Within ML-r2SCAN, Y10Zr5Zn2In6Bi [R-3m] is found to have a plasma frequency ωp of 1.81 eV. Within ML-r2SCAN, orthorhombic Nb3Mo3Ge4 [Amm2] is found to have a plasma frequency ωp of 2.74 eV. monoclinic Pd3S2 [C2/c] was studied in ML-r2SCAN, where its plasma frequency ωp equals 2.81 eV. monoclinic CsTi9N12 [C2/m] was studied in ML-r²SCAN+rVV10, where its plasma frequency ωp equals 1.92 eV. orthorhombic Ti8NiGa2 [Immm] was studied in ML-r2SCAN, where its plasma frequency ωp equals 1.77 eV. Within ML-r2SCAN, orthorhombic Ge2S [Cmcm] is found to have a plasma frequency ωp of 1.11 eV. hexagonal ZrPd2Si6 [P6/mmm] was studied in ML-r2SCAN, where its plasma frequency ωp equals 4.88 eV. Within ML-r2SCAN, triclinic La2Th3ZnGe3P6Au10 [P-1] is found to have a plasma frequency ωp of 2.22 eV. monoclinic Sr8Pd2Pt [C2/m] was studied in ML-r2SCAN, where its plasma frequency ωp equals 2.20 eV. orthorhombic SrAu3Ga3 [Pmmn] was studied in ML-r2SCAN, where its plasma frequency ωp equals 4.72 eV. NbZnNi3Pd [P-3m1] was studied in ML-r2SCAN, where its plasma frequency ωp equals 3.14 eV. orthorhombic HfZr3C4 [Cmc21] was studied in an ML model of the bands' velocities (r²SCAN, with PBEsol's spin-orbit correction), where its intraband plasma energy at the r2SCAN level equals 2.79 eV. Within ML-r2SCAN, monoclinic Li3Mn4Co3Po6 [P2] is found to have a plasma frequency ωp of 1.03 eV. Within ML-r2SCAN, LaAu2ZnGa [I-4m2] is found to have a plasma frequency ωp of 5.25 eV. Within ML-r2SCAN, orthorhombic Hf3Pt3Al2 [Cmcm] is found to have a plasma frequency ωp of 3.34 eV. Within ML-r2SCAN, tetragonal K4Sr2Cu3Ge12Ir9 [P-4m2] is found to have a plasma frequency ωp of 3.28 eV.